Estimates, from a fitted model

# ML-estimated hardness [GPa]
Na5Ga2As6 is 2.3
FeAl2S4 is 3.8
Ti4Cu3CaSe12 is 2.7
HgGa2O4 is 6.5
SnCu3Se2S2 is 2.3
K2Al3TaO8 is 6.7
ZrC0.495N0.495 is 21
In2GaLiCa2 (P4/nmm, tetragonal) is 2.4
Mn2Ge0.8Si0.2 is 6.3
Mo4Si3 is 12
Nb2ZrC is 8
GaMnRh2 is 5.1
Dy0.2Sm0.8La4 is 0.60
Al9.6Co20.4Cu5.84Fe24.16Ni40 is 2.4
NdMn2Ga2 is 4.2
TaAlW2C2 is 7.1
Ge2Te is 1.9
Sn6Fe4Al12Mg5Gd5 is 4.7
Zr2Dy2O7 is 13
CrYCl4 is 1.6
FeRu0.96C0.04 is 4.9
VLuNaSe3 is 2.3
Ta0.43Zr0.57C is 27
Zr3SiC2 is 5.5